Surrogate-model predictions

ML-HSE06 gives carbon in place of one oxygen atom paired with substitutional manganese on the hafnium sublattice in monoclinic HfO2 (P21/c) a binding energy of the +5 complex of 2.76 eV.